Values estimated by a neural network for real and hypothetical materials

ML-r²SCAN run on triclinic ScAuSn3 (space group P-1) finished: interband ε2 (3 eV) = 16.7
ML-r²SCAN run on tetragonal Pr3FeCoGe6Ru6 (space group I4/mmm) finished: interband ε2 (3 eV) = 13.0
ML-r²SCAN run on monoclinic TaMnIr (space group C2) finished: interband ε2 (3 eV) = 22.4
ML-r²SCAN run on tetragonal La2Pd2AgZn5 (space group P4/mbm) finished: interband ε2 (3 eV) = 9.3
ML-r2SCAN+rVV10 run on BaCuTe3Se3 (space group Cccm) finished: interband ε2 (3 eV) = 6.44
ML-r²SCAN run on LaYGa3AgAu4 (space group I4/mcm) finished: interband ε2 (3 eV) = 9.7
ML-r2SCAN+rVV10 run on monoclinic La2PbScTe4 (space group P2/m) finished: interband ε2 (3 eV) = 9.4
ML-r²SCAN run on Ca8Zn2SiGe4Rh6 (space group Ima2) finished: interband ε2 (3 eV) = 9.1
ML-r²SCAN run on tetragonal BaAu2Ga2 (space group P4/nmm) finished: interband ε2 (3 eV) = 5.91
ML-r²SCAN run on orthorhombic BaIn5As3 (space group Fmmm) finished: interband ε2 (3 eV) = 17.2
ML-r²SCAN run on triclinic SrB4 (space group P-1) finished: interband ε2 (3 eV) = 6.43
ML-r²SCAN run on ScTc2Sn2 (space group I4/mmm) finished: interband ε2 (3 eV) = 15.3
ML-r2SCAN+rVV10 run on trigonal Sr6HfZr4TiAs12 (space group P-3m1) finished: interband ε2 (3 eV) = 7.8
ML-r²SCAN run on HfTaCr (space group Imma) finished: interband ε2 (3 eV) = 16.8
ML-r²SCAN run on MgAuAl5 (space group P4/mmm) finished: interband ε2 (3 eV) = 13.8
ML-r²SCAN run on orthorhombic Ca2Cu3Sn5 (space group Ibam) finished: interband ε2 (3 eV) = 16.4
ML-r²SCAN run on tetragonal Y2Ga2Al (space group P4/mbm) finished: interband ε2 (3 eV) = 14.2
ML-r²SCAN run on tetragonal Ga2CoCuMo8C4 (space group I-4m2) finished: interband ε2 (3 eV) = 18.4
ML-r²SCAN run on rhombohedral Ba3Zn2Pd (space group R3m) finished: interband ε2 (3 eV) = 4.27
ML-r²SCAN run on rhombohedral Ba3Sc3NiPd5 (space group R3m) finished: interband ε2 (3 eV) = 9.7
ML-r²SCAN run on monoclinic Ag2Bi3Al2 (space group C2/m) finished: interband ε2 (3 eV) = 16.7
ML-r²SCAN run on Ni4Ti3Al (space group R3) finished: interband ε2 (3 eV) = 21.7
ML-r²SCAN run on tetragonal NiAuAl2 (space group P4/mmm) finished: interband ε2 (3 eV) = 12.3
ML-r2SCAN+rVV10 run on monoclinic La6SbTe3S2 (space group C2/m) finished: interband ε2 (3 eV) = 5.22
ML-r²SCAN run on HfFeCu2 (space group P21) finished: interband ε2 (3 eV) = 15.8
ML-r2SCAN+rVV10 run on orthorhombic La2Si3Bi3 (space group Pmmm) finished: interband ε2 (3 eV) = 14.2
ML-r²SCAN run on hexagonal Sc3Ga3PdTe2 (space group P-62m) finished: interband ε2 (3 eV) = 16.1
ML-r2SCAN+U run on cubic HgNa3Ni4O12 (space group Im-3) finished: interband ε2 (3 eV) = 5.64
ML-r²SCAN run on trigonal Sr5LaAlGa (space group P-3) finished: interband ε2 (3 eV) = 4.90
ML-r²SCAN run on tetragonal Ca7Mg7GaSi2Pt36 (space group P4/mmm) finished: interband ε2 (3 eV) = 12.2
ML-r2SCAN+rVV10 run on cubic Ca6MgHo8 (space group Fm-3m) finished: interband ε2 (3 eV) = 5.96
ML-r²SCAN run on SnSb4As3 (space group Pm) finished: interband ε2 (3 eV) = 15.3